These calculated values have been blurred a little, so none is exact

Hf0.5Zr0.5O2 in hafnia's polar orthorhombic form, with Hf and Zr in alternate (001) planes, Sr_Hf substitutional defect next to substitutional Ta on the Hf site
functional: approximate HSE06
remark: some electrons of Sr_Hf–Ta_Hf(-5) may be the host's own; Sr_Hf–Ta_Hf(-5) may not be converged; Sr_Hf–Ta_Hf(-6) can rearrange into a lower defect; some electrons of Sr_Hf–Ta_Hf(-6) may be the host's own; Sr_Hf–Ta_Hf(-6) may not be converged
location of ε(-5/-6) above the valence band edge: 4.83 eV

4H-SiC, nearest-neighbor pair of a H_i interstitial and Mg on the Si site
functional: approximate HSE06
transition level for +1/0 relative to the VBM: 0.16 eV

diamond, substitutional N on the C sublattice paired with a vacant C site
functional: approximate HSE06
position of the 0/-1 level above the VBM: 2.55 eV